Estimated by a model fitted to DFT

At the ML-estimated HSE06 level, a complex of substitutional Nb on the Si site and substitutional Ba on the Si site (Nb_{Si}–Ba_{Si}) in alpha-quartz SiO2 (space group P3_221, trigonal) (remark: shallow levels aren't counted) shows a charge-state transition level (0/1-) referenced to the VBM of 2.73 eV. According to estimated HSE06, a complex of interstitial vanadium and substitutional Sr on the C site in 3C-SiC (space group F-43m, cubic) (remark: shallow levels aren't counted) has a charge-state transition level (1+/0) referenced to the VBM of 1.82 eV. At the ML-estimated HSE06 level, a complex of interstitial Ni and substitutional C on the Al site (Ni_{i}–C_{Al}) in wurtzite AlN (remark: shallow levels aren't counted) shows a charge-state transition level (2-/3-) referenced to the VBM of 4.88 eV. According to estimated HSE06, a complex of interstitial N and substitutional Al on the Zr site (N_{i}–Al_{Zr}) in baddeleyite (ZrO2) (remark: shallow levels aren't counted) has a charge-state transition level (2-/3-) referenced to the VBM of 3.94 eV. According to surrogate HSE06, Li on Al's site next to Nb on Al's site in alpha-Al2O3 (space group R-3c) (remark: shallow levels aren't counted) has a charge-state transition level (0/1-) referenced to the VBM of 4.72 eV. According to surrogate HSE06, a complex of a Ga interstitial and substitutional Na on the Ga site (Ga_{i}–Na_{Ga}) in hexagonal GaN (remark: shallow levels aren't counted) has a charge-state transition level (2+/1+) referenced to the VBM of 0.1 eV. According to surrogate HSE06, a complex of interstitial Ni and substitutional W on the In site (Ni_{i}–W_{In}) in bixbyite In2O3 (remark: shallow levels aren't counted) has a charge-state transition level (3+/2+) referenced to the VBM of 2.32 eV. At the estimated HSE06 level, Cu on Hf's site next to Sr on Hf's site in HfO2 (space group Pca21) (remark: shallow levels aren't counted) shows a charge-state transition level (0/1-) referenced to the VBM of 0.97 eV.